{"formula": "amorphous Se40Sb38Ge14As8", "xc": "ML-r2SCAN+rVV10", "remark": "a learned potential made the glass", "average bond length d_avg [angstrom]": 2.625}